Estimates, from a fitted model

Columns: ML-estimated atomic volume [Å³]; ML-estimated θ_D [K]; ML-estimated modulus of compression [gigapascals]; ML-estimated enthalpy of formation ΔH_f [eV/atom]
GdAlAgSe$_{3}$ 24.0 210 51 -1.25
Na2Al4NiSi4O16 12.69 550 84 -3.03
Er$_{2}$Zn$_{2}$O$_{5}$ 12.85 390 145 -2.98
YMn2TaO6 (R3, rhombohedral) 12.12 450 153 -2.93
PrSn$_{5}$ 27.1 190 54 -0.40
C$_{8}$H$_{9}$P$_{3}$S$_{2}$Se$_{2}$ 14.24 210 9.4 0.08
Na$_{4}$Ni$_{3}$P$_{4}$H$_{18}$O$_{24}$ 9.19 490 47.0 -1.63
Cu$_{3}$H$_{2}$C$_{2}$Br$_{2}$N$_{3}$ 15.31 200 22.1 0.02
La3Zn2Cr3Ga12Fe14 15.20 360 111 -0.26
K$_{3}$CoBiSe$_{4}$ 30.1 170 20.7 -0.90
H$_{8}$MoN$_{3}$O$_{3}$F$_{3}$ 9.77 290 16.4 -1.01
Hf2ON2 12.50 400 213 -2.47
Mg$_{8}$Al$_{3}$Ir$_{2}$F$_{33}$ 11.55 470 65 -3.34
Tb$_{2}$CaGe$_{4}$O$_{12}$ 13.36 430 124 -2.71
PtI$_{3}$ 33.6 120 18.6 -0.22
PtCl4O16 14.18 230 16.6 -0.12
C$_{5}$H$_{7}$IO$_{2}$Mn 12.29 240 14.1 -0.40
CaP$_{4}$O$_{12}$S$_{3}$ 15.90 320 20.7 -2.08
MnSe4Au 22.9 210 41.3 -0.34
KTaAg$_{2}$Se$_{4}$ (Ama2) 28.4 130 19.1 -0.70
Tl$_{0.95}$In$_{0.8}$Sn$_{0.05}$Se$_{2}$ 28.2 150 24.3 -0.54
Cu$_{3}$O$_{4}$ 10.55 400 122 -0.58
C10H2CuCl12O4 18.20 190 9.3 -0.40
Cs$_{6}$FeHg$_{3}$SCl$_{19}$ 30.8 130 15.9 -1.47
RhBa$_{2}$ 38.2 120 20.1 -0.22
Yb2CuHg2O12 14.60 240 57 -1.25
Cr$_{0.04}$Bi$_{8.96}$S$_{6}$O$_{7.5}$ 19.20 210 67 -0.90
Sm$_{0.5}$Gd$_{0.5}$FeO$_{3}$ 11.69 470 174 -2.82
K$_{4}$Hf$_{3}$Te$_{9}$ 34.9 140 22.9 -1.08
PH$_{5}$S$_{5}$ 17.31 210 8.3 -0.25
SbNCl$_{2}$ 24.9 160 14.3 -0.38
BeSc 15.75 570 80 -0.21